# Estimates from a network trained on simulations

| compound | theory | remark | effective metal work function [eV] |
|---|---|---|---|
| crystalline TaWN2 on amorphous ZrO2 | ML-r²SCAN | a learned potential made the glass; this method failed a lab check | 4.40 |